Approximate values from a learned model for real and hypothetical materials (not first-principles results):

| compound | symmetry | system | functional | remark | result |
|---|---|---|---|---|---|
| Pnma TiSi(001) on Fm-3m YN(100) | - | - | ML-r2SCAN+rVV10 with HSE06 band edges | this method failed a lab check | electron Schottky barrier -0.23 eV |
| Re₂GeO₆ | P3̄1m | - | ML-r²SCAN | - | enthalpy of formation -1.57 eV/atom |
| melt-quenched amorphous Ga₃₀Sb₁₈S₅₂ (at.%) | - | - | an ML model of a learned potential | - | mass per unit volume 3.95 g/cm^3 |
| LaGaO₃/KSb₀.₅Nb₀.₅O₃ heterojunction, pseudomorphic on Ba₀.₅Sr₀.₅TiO₃(001) | - | - | an ML model of a dielectric-dependent hybrid with spin–orbit coupling | this method failed a lab check | valence band offset (LaGaO₃ relative to KNb₀.₅Sb₀.₅O₃) 0.28 eV |
| cubic BP (110)/cubic Ar (110) interface | - | - | ML-r2SCAN+rVV10 | this method failed a lab check | work of separation 0.12 J m-2 |
| Mg₄Sc₂TiMoO₁₁ | P2₁/c | - | ML-r²SCAN | - | bulk elastic modulus 179 GPa |
| TbMn₂CrNi₄ | P4₂/mmc | - | ML-r²SCAN | - | shear modulus 64 GPa |
| Fm-3m SnTe(111) on I-42d CuGaSe2(110) | - | - | ML-r2SCAN+rVV10 | this method failed a lab check | work of separation 0.37 J m-2 |
| BaLa₃LuTaFeO₁₁ | C2/c | calculated at 300 K | ML-r²SCAN | - | monoisotopic lattice thermal conductivity 2.25 W/m·K |
| monolayer SnSe2 on WSi2(110) | - | - | ML-r2SCAN+rVV10 | - | ideal work of separation (unrelaxed) 2.58 J m-2 |
| Ba4PdIr2O10 | Cmc21 | - | ML-r²SCAN | - | hole effective mass 7.4 m_e |
| Sc3SbTe3 | Pm-3m | - | ML-r²SCAN | - | bulk elastic modulus 59 GPa |
| Mo₃Sb₂ | P4₁32 | - | ML-r²SCAN | - | predicted energy gap 0.00 eV |
| N7H8O3S | P212121 | - | ML-r2SCAN+rVV10 | - | effective mass of electrons 10.7 m_e |
| KTi2Mg2 | I4/mmm | - | ML-r²SCAN | - | plasma frequency ωp 2.73 eV |
| AcOCl | P4/nmm | interstitial O, in the growth that favours it most | ML-r2SCAN with HSE06 band edges | further charges may be stable | formation energy for EF in the middle of the band gap 1.90 eV |
| melt-quenched amorphous (Y₂O₃)₀.₃₅₇(SiO₂)₀.₅(Al₂O₃)₀.₀₇₁(TiO₂)₀.₀₇₁ | - | - | ML-r²SCAN | a learned potential made the glass | ΔE_form -3.42 eV/atom |
| Al₃Si₂SnPtPb₂ | Pm | - | ML-PBEsol with spin–orbit coupling | - | intrinsic resistivity at 300 K 32.1 μΩ·cm |
| hexagonal TaB₂ (101̄2)/hexagonal Al₅C₃N (0001) | - | - | ML-r2SCAN+rVV10 with HSE06 band edges | this method failed a lab check | electron Schottky barrier 0.51 eV |
| cubic BaF₂ (110) grown on rhombohedral NaBiO₃ (0001) | - | - | ML-r2SCAN+rVV10 with HSE06 band edges | - | valence band offset (BaF₂ relative to NaBiO₃) -1.36 eV |
| melt-quenched amorphous Ge₀.₇₇Ta₀.₂₃O₁.₈₁₃N₀.₂₀₁ | - | - | ML-r²SCAN | a learned potential made the glass | ΔE_form -2.15 eV/atom |
| amorphous SiO2/HfO2 with an oxide layer of 75% Be and 25% P | - | - | ML-r²SCAN | a learned potential made the glass; this method failed a lab check; the HfO2 is largely crystalline | Vth shift 0.016 V |
| YZr₉Al₂ | P4/mmm | (110) face | ML-r²SCAN | - | ΔE_H* (r2SCAN) -1.18 eV |
| melt-quenched amorphous Si₀.₉₇Mg₀.₀₃O₀.₅₂N₀.₉₆₆ | - | - | ML-r2SCAN+rVV10 | a learned potential made the glass | per-atom formation energy -1.63 eV/atom |